Bi3FO14S5 in P21
functional: ML-r2SCAN
valence-band separation Ev1 − Ev2: 0.001 eV

C7H13FN2O in P4122
functional: ML-r²SCAN+rVV10
valence-band separation Ev1 − Ev2: 0.000 eV

Ba8GeO24Ti7 in I4mm
functional: ML-r2SCAN
valence-band separation Ev1 − Ev2: 0.006 eV

Cd2Cl7I2LiTl4 in C2/c
functional: ML-r²SCAN+rVV10
valence-band separation Ev1 − Ev2: 0.046 eV

FH11O4SeV12 in P-1
functional: ML-r²SCAN+rVV10
valence-band separation Ev1 − Ev2: 0.024 eV

C4F4O2S in C2/c
functional: ML-r²SCAN+rVV10
valence-band separation Ev1 − Ev2: 0.025 eV

MgNa2S4Si in I-4
functional: ML-r2SCAN
valence-band separation Ev1 − Ev2: 0.290 eV

Br6K2Sn in P4/mnc
functional: ML-r²SCAN+rVV10
valence-band separation Ev1 − Ev2: 0.002 eV

RbIrBr4 in C2/m
functional: ML-r²SCAN+rVV10
valence-band separation Ev1 − Ev2: 0.147 eV

C16H30CrS4P2 in P-1
functional: ML-r²SCAN+rVV10
valence-band separation Ev1 − Ev2: 0.266 eV

CaO3Sn in P4/mbm
functional: ML-r2SCAN
valence-band separation Ev1 − Ev2: 0.003 eV

Al3InO8Zn2 in R-3m
functional: ML-r2SCAN
valence-band separation Ev1 − Ev2: 0.003 eV

HMgPRa in P3m1
functional: ML-r2SCAN
valence-band separation Ev1 − Ev2: 0.011 eV

O8Pb3V2 in R-3m
functional: ML-r2SCAN
valence-band separation Ev1 − Ev2: 0.256 eV

BeGeO3 in Pmma
functional: ML-r2SCAN
valence-band separation Ev1 − Ev2: 0.138 eV

C6H11N2O4P in P-1
functional: ML-r²SCAN+rVV10
valence-band separation Ev1 − Ev2: 0.040 eV